# Properties predicted by machine learning for possibly hypothetical materials

ML-DFT-r2SCAN run on Y3P (P63/mmc) finished: ratio of bulk modulus to shear modulus = 1.71
ML-DFT-r2SCAN run on TiS (No. 62) finished: ratio of bulk modulus to shear modulus = 1.57
ML-DFT-r2SCAN run on Al7Tl3S12 (No. 4) finished: ratio of bulk modulus to shear modulus = 1.70
ML-DFT-r2SCAN run on RhTa4S8 (No. 194) finished: ratio of bulk modulus to shear modulus = 1.46
ML-DFT-r2SCAN run on Pt7Ru4Pd49Ag4 (No. 38) finished: ratio of bulk modulus to shear modulus = 3.24
ML-r²SCAN+rVV10 run on Al2Sm2Rb2CS5 (No. 11) finished: ratio of bulk modulus to shear modulus = 1.75
ML-r²SCAN+rVV10 run on NaLaBa2Te4 (No. 10) finished: ratio of bulk modulus to shear modulus = 1.81
ML-DFT-r2SCAN run on Pd2NbMgSb2 (No. 122) finished: ratio of bulk modulus to shear modulus = 2.71
ML-DFT-r2SCAN run on Al4CuGe (No. 141) finished: ratio of bulk modulus to shear modulus = 2.11
ML-DFT-r2SCAN run on V5S4 (C2/m) finished: ratio of bulk modulus to shear modulus = 1.31
ML-DFT-r2SCAN run on Gd3Cu4As4O2 (I4/mmm) finished: ratio of bulk modulus to shear modulus = 2.21
ML-DFT-r2SCAN run on YAg2GaS4 (P1) finished: ratio of bulk modulus to shear modulus = 3.13
ML-DFT-r2SCAN run on ZrLa3N3 (No. 63) finished: ratio of bulk modulus to shear modulus = 1.86
ML-DFT-r2SCAN run on Ca6Au5 (Fd-3m) finished: ratio of bulk modulus to shear modulus = 2.65
ML-DFT-r2SCAN run on NbCuB2Ir2Pd7 (No. 21) finished: ratio of bulk modulus to shear modulus = 2.95
ML-DFT-r2SCAN run on Mn3LiS6 (No. 12) finished: ratio of bulk modulus to shear modulus = 1.54
ML-DFT-r2SCAN run on Hf4Nb3Si8Pt3 (No. 216) finished: ratio of bulk modulus to shear modulus = 2.01
ML-r²SCAN+U run on MgV2O10P2 (No. 1) finished: ratio of bulk modulus to shear modulus = 1.74
ML-r²SCAN+U run on FeCuCa14O16 (No. 47) finished: ratio of bulk modulus to shear modulus = 1.58
ML-DFT-r2SCAN run on PtBaTe2 (No. 63) finished: ratio of bulk modulus to shear modulus = 2.60
ML-r²SCAN+rVV10 run on C12H8Cu2Sc4S3 (No. 13) finished: ratio of bulk modulus to shear modulus = 1.85
ML-DFT-r2SCAN run on CoZnNiSc (No. 216) finished: ratio of bulk modulus to shear modulus = 2.20
ML-DFT-r2SCAN run on Pt2ScSrSi2 (No. 164) finished: ratio of bulk modulus to shear modulus = 2.01
ML-DFT-r2SCAN run on NbRuRhAu (Pmmm) finished: ratio of bulk modulus to shear modulus = 2.12